- Co₄Ga₄Mg₃Sr [R3̄m], (101̄7) face: ML-DFT (r2SCAN) surface energy σ 1.12 J/m2
- C1b AgAsMg, (110) face: ML-DFT-PBEsol surface energy σ 0.66 J/m2
- In2Cu6Ni4Pd11Au6 [C2/m], (131) surface: ML-DFT (r2SCAN) surface energy σ 1.35 J/m2
- Fe₃V₂Zn [P4/mmm], (110) face: ML-DFT (r2SCAN) surface energy σ 2.27 J/m2
- Ca₃MnO₅ [Cmcm], (041) face: ML-r2SCAN+U+rVV10 surface energy σ 1.36 J/m2
- Ge₁₀Y₁₁ [I4/mmm], (116) face: ML-DFT (r2SCAN) surface energy σ 1.19 J/m2
- P₇Rh₁₂Te₂ [Cm], (011) face: ML-DFT (r2SCAN) surface energy σ 1.00 J/m2
- Ba₂Fe₃Sb₄ [Pnma], (100) face: ML-DFT (r2SCAN) surface energy σ 0.53 J/m2
- Al₂Sc [P6/mmm], (112̄2) face: ML-DFT (r2SCAN) surface energy σ 1.40 J/m2
- Ni₁₂VY₃ [Im3̄m], (211) face: ML-DFT (r2SCAN) surface energy σ 1.92 J/m2
- Ag3LaAs2 [P-3m1], (0001) surface: ML-DFT (r2SCAN) surface energy σ 0.58 J/m2
- InMg₁₆PTe₃₁Zn₁₅ [Cm], (110) face: ML-DFT (r2SCAN) surface energy σ 0.34 J/m2